Sr8ScNb4As3O24 (No. 146), at T = 300 K by ML-DFT (r2SCAN) → isotopically pure lattice thermal conductivity 1.35 W/(m K)
melt-quenched amorphous Si19.6Mg10.7Ti6.6O63.1 by an ML model of a learned potential → density 2.68 g/cm³